Machine-learning estimates, not calculations

- beta-Ga2O3 [C2/m], Be on Ga's site next to Re on Ga's site: estimated HSE E_bind for neutral defects (positive if bound) 2.92 eV
- silicon, substitutional Sb neighboring substitutional Ag: surrogate HSE E_bind for neutral defects (positive if bound) 1.12 eV
- cubic yttrium(III) oxide [Ia-3], Se at the O position neighboring Be at the Y position: estimated HSE E_bind for (Be_Y-Se_O)•••• formed from Be_Y•• + Se_O•• (positive if bound) 2.73 eV
- theta-aluminium oxide [C2/m], La at the Al position neighboring B at the Al position: surrogate HSE E_bind for (B_Al-La_Al)• formed from B_Al• + La_Al× (positive if bound) 0.95 eV
- rhombohedral lanthanum aluminum oxide, Ta at the Al position neighboring C at the O position: ML-estimated HSE (remark: shallow levels aren't counted) charge-state transition level (+8/+6) referenced to the VBM 1.52 eV
- 2H-molybdenum(IV) sulfide [P63/mmc], interstitial H atom neighboring Ca at the Mo position: ML-estimated HSE E_bind for (Ca_Mo-H_i)× formed from Ca_Mo′ + H_i• (positive if bound) 1.14 eV
- zinc(II) oxide, P at the Zn position neighboring F at the O position: surrogate HSE E_bind for (F_O-P_Zn)•• formed from F_O• + P_Zn• (positive if bound) -0.26 eV
- germanium, Zn–vacancy pair: surrogate HSE E_bind for p-type limit, EF = Ev (positive if bound) 1.34 eV